These calculated values have been blurred a little, so none is exact

At the approximate hybrid DFT (HSE06) level, the S_C-Vac_C associate in 4H-SiC (space group P63mc, No. 186) (remark: S_C–v_C(+4) may not be converged) shows an Eb (S_C[+2] + Vac_C[+2] -> (S_C–Vac_C)[+4], positive if bound) of -1.47 eV.
According to approximate hybrid DFT (HSE06), the Mn_Ga-O_N associate in wurtzite GaN has an Eb (EF at midgap, positive if bound) of 0.73 eV.
According to approximate hybrid DFT (HSE06), a vacancy of O next to interstitial H in HfO2 (space group Pca21) (remark: the atom fills the vacancy) has an Eb (Vac_O[0] + H_i[+1] -> (Vac_O–H_i)[+1], positive if bound) of 2.41 eV.
At the approximate hybrid DFT (HSE06) level, Zn on Ga's site next to a vacancy of Ga in beta-Ga2O3 (space group C2/m) (remark: Zn_Ga–v_Ga(-3) may not be converged; Zn_Ga–v_Ga can rearrange into a lower defect; the host may rearrange around v_Ga(-2); v_Ga can rearrange into a lower defect) shows an Eb (Zn_Ga[-1] + Vac_Ga[-2] -> (Zn_Ga–Vac_Ga)[-3], positive if bound) of -0.43 eV.